Learned estimates of DFT results for possibly hypothetical materials (not simulated directly).

- SbSe₂ (C2/m, No. 12), (11-2)-oriented surface, from the bulk band edges: ML-r²SCAN+rVV10 ionization potential 5.25 eV
- ErRh16Ni7 (Cm), (20-3) surface: ML-r²SCAN surface energy σ 2.27 J m-2
- Pb3Y on amorphous ZrO2: ML-r²SCAN (remark: a learned potential made the glass) work of adhesion Wad for rigid separation 1.54 J m-2
- Ca2PdBe5 (Cmcm): ML-r²SCAN ΔEf -0.10 eV per atom
- Ru (0001)/Ta-terminated CuAl2-structured Ta₂B (001): ML-r²SCAN+rVV10 (remark: this method failed a lab check) work of separation 5.88 J m-2
- CsKSnS3 (P-1): ML-HSE06 predicted band gap Eg 3.38 eV
- Si₀.₇₁La₀.₂₉O₁.₁₃N₀.₄₈ glass: ML-r²SCAN (remark: a learned potential made the glass) energy of formation -2.55 eV per atom
- Y₃Fe₂RhSn₃ (Pnma, No. 62), neutral Y vacancy (V_Y), yttrium chemical potential at its upper limit: ML-r²SCAN E_form 2.97 eV
- Hf₂Te₂As (P-3m1, No. 164): ML-r²SCAN+rVV10 predicted band gap Eg 0.00 eV
- Cs6SbAs2I15 (P-4m2): ML-r²SCAN hole effective mass mp* 1.28 m0
- TiSn (Pnma, No. 62): ML-r²SCAN G-modulus 39.1 GPa
- AlGaAs₂ (001) with a Zr₂Si overlayer: ML-r²SCAN with HSE06 band edges (remark: this method failed a lab check) φBn 0.80 eV